Predictions of a model fitted to DFT for known or invented materials (not first-principles results)

[an ML model of a dielectric-dependent hybrid + SOC] CaSnO3/SrZr0.25Sn0.75O3 interface, pseudomorphic on Ba0.5Sr0.5TiO3(001) (remark: this method failed a lab check): conduction band offset ΔEc (positive if lower in CaSnO3) = 0.8 eV
[ML-DFT-r2SCAN] BaCu on top of amorphous HfO2 (remark: a learned potential made the glass): unrelaxed work of separation = 2.2 J m⁻²